A fitted model's guesses for possibly hypothetical materials.

SnCd3Te2O9 [P21/c] was studied in ML-r²SCAN, where its elastic anisotropy (universal index) equals 0.4.
TiCuPSe5 [P-1] was studied in ML-r2SCAN+SOC, where its spin-splitting coefficient α for conduction electrons equals 0.000 eV Å.
Mg2Ba3S8 (magnesium barium sulfide) [P63mc] was studied in ML-r2SCAN+U, where its electron m* (∥ c) equals 2.2 m_e.
Sr3Ag5 [R-3m] was studied in ML-r²SCAN, where its v_t equals 1.6 km/s.
Ni14PtZn intermetallic [Amm2] was studied in ML-r²SCAN, where its interband ε_2 averaged over 800–2500 nm equals 46.
Within ML-r²SCAN, KLaO2 [I41/amd] is found to have an E_b (electron polaron) of 158 meV.
SnZn3IrY3Si [P-6] was studied in ML-r²SCAN, where its reflectivity for light of wavelength 450 nm equals 49 %.
Within ML-r²SCAN, Y2ScRhGa3Sb2 [Amm2] is found to have an interband ε_2 averaged over 800–2500 nm of 20.
Y4AuAl3 [P4/mmm] was studied in ML-r²SCAN, where its ε_2^inter(1.5 eV) equals 32.
Ca3Zr14Ti2Nb2 intermetallic [P-3] was studied in ML-r²SCAN, where its total density of states (TDOS) at E_F equals 0.9 per eV per atom.
BaAg2ZnV2O8 [P-4m2] was studied in ML-r²SCAN, where its Poisson coefficient equals 0.37.
Within ML-r²SCAN, NiRhAs (nickel rhodium arsenide) [Pnma] is found to have a spin polarisation P(E_F) of 4 %.
amorphous Hf0.79Ba0.13Al0.08O1.83 was studied in ML-r2SCAN with HSE06's shift (remark: a learned potential made the glass; this method failed a lab check), where its n at 633 nm equals 2.00.
Within ML-r²SCAN, Co3Ni2Ga3 [Pm] is found to have a spin polarization of the current of 78 %.
YAl4In3Cu6 intermetallic [P-62m] was studied in ML-r²SCAN, where its ρλ along the worst axis equals 20 ×10⁻¹⁶ Ω m².
Cs2CaTe2O6 [R-3m] was studied in ML-r²SCAN, where its mass density equals 4.6 g/cm3.
Within ML-r²SCAN, Va_O^0 in Ru7TiO16 (ruthenium titanium oxide) [I-4m2] (μ_O at the O-rich limit) is found to have a variation of the total magnetic moment of 0.0 μB.
Within ML-r²SCAN, BiSO4F [Pnma] (at 300 kelvin) is found to have a median lifetime of the phonons responsible for heat conduction of 2.4 ps.
YMgGdS4 (yttrium magnesium gadolinium sulfide) [Imma] was studied in ML-r²SCAN, where its F_vib(50 K) equals 37 meV atom⁻¹.
Within ML-HSE06, CaSrSiO4 [Cmcm] is found to have a double refraction of 0.03.
Within ML-r²SCAN, CaCuMnS3 (calcium copper manganese sulfide) [Cmcm] is found to have an effective LO phonon energy ħω_LO of 32 meV.
Within ML-r2SCAN+rVV10 with HSE06 band edges, P-3m1 TiTe2(0001) on P21/c Pb2O3(100) (remark: this method failed a lab check) is found to have a hole barrier height of 1.2 eV.
C12H8PbN2O3S2 [P-1] was studied in ML-r2SCAN+rVV10, where its estimated minimum direct band gap equals 2.3 eV.
Within ML-r²SCAN, Ba4CuAu intermetallic [P21/c] is found to have a minimum unscreened plasma frequency of 1.6 eV.